- Ti2O(0001) contact to KLuS2(10-11): ML-r2SCAN+rVV10 with HSE06 band edges (remark: this method failed a lab check) electron barrier 0.44 eV
- Fddd TiSi2(111) on P63/mmc Li3P(0001): ML-r2SCAN+rVV10 with HSE06 band edges (remark: this method failed a lab check) electron barrier 0.25 eV
- Ru(10-10) contact to Na3As(10-10), coincidence cell 2: ML-r2SCAN+rVV10 with HSE06 band edges (remark: this method failed a lab check) electron barrier -0.38 eV
- Ir(100) contact to AlSb(110): ML-r2SCAN+rVV10 with HSE06 band edges (remark: this method failed a lab check) electron barrier 0.92 eV
- Nb(110) contact to La4Ti3O12(01-12): ML-r2SCAN+rVV10 with HSE06 band edges (remark: this method failed a lab check) electron barrier 0.68 eV
- HoHg(100) contact to Li2O(111): ML-r2SCAN+rVV10 with HSE06 band edges (remark: this method failed a lab check; 4f levels left out) electron barrier 2.02 eV
- Pnma NiSi(111) on Fm-3m MgSe(100): ML-r2SCAN+rVV10 with HSE06 band edges (remark: this method failed a lab check) electron barrier 0.82 eV
- LuPd(110) contact to AlInAs2(112) [zincblende (110)]: ML-r2SCAN+rVV10 with HSE06 band edges (remark: this method failed a lab check) electron barrier 0.46 eV
- In(101) contact to SnO2(101): ML-r2SCAN+rVV10 with HSE06 band edges (remark: this method failed a lab check) electron barrier -0.18 eV
- Pm-3m AuZn(100) on Fd-3m C(111): ML-r2SCAN+rVV10 with HSE06 band edges (remark: this method failed a lab check) electron barrier 4.34 eV
- β-Co(111) contact to cubic ZnS(111)A: ML-r2SCAN+rVV10 with HSE06 band edges (remark: this method failed a lab check) electron barrier 1.71 eV
- Pm-3m ErMg(100) on I222 Ag2BaSnSe4(001): ML-r2SCAN+rVV10 with HSE06 band edges (remark: this method failed a lab check; 4f levels left out) electron barrier 0.47 eV